Surrogate-model predictions

{"formula": "monoclinic ZrO2", "case": "+2 state of C(i)", "xc": "ML-HSE06", "long-range migration barrier [eV]": 1.42}
{"formula": "Ir", "case": "B interstitial, fcc", "xc": "ML-predicted r2SCAN", "migration energy [eV]": 1.37}
{"formula": "Ge", "sg": "Fd-3m", "case": "Mn interstitial carrying total charge +1, diamond-cubic", "xc": "ML-r2SCAN", "kinetic barrier to long-range diffusion [eV]": 0.36}
{"formula": "HfO2", "sg": "P21/c", "case": "O-site As with an adjacent O vacancy [-1], monoclinic", "xc": "ML-r2SCAN", "migration barrier [eV]": 3.23}
{"formula": "GeO2", "sg": "P42/mnm", "case": "Ca migration by the vacancy mechanism, rutile, on Ge's site, paired with a vacancy of Ge, charge -6", "xc": "surrogate r2SCAN", "migration enthalpy [eV]": 2.51}
{"formula": "4H-SiC", "case": "interstitial Ti atoms, q = 0", "xc": "surrogate r2SCAN", "migration barrier [eV]": 2.72}
{"formula": "Al2O3", "case": "diffusing F interstitials with charge +1, θ-phase", "xc": "ML-estimated r2SCAN", "rate-limiting migration barrier [eV]": 1.31}
{"formula": "YF3", "sg": "Pnma", "case": "S migration by the vacancy mechanism, orthorhombic, on F's site, paired with a vacancy of F, charge 0", "xc": "ML-predicted HSE06", "migration enthalpy [eV]": 1.12}
{"formula": "La2O3", "sg": "P-3m1", "case": "vanadium migration by the interstitial mechanism, hexagonal, charge +3", "xc": "surrogate r2SCAN meta-GGA", "migration barrier [eV]": 1.61}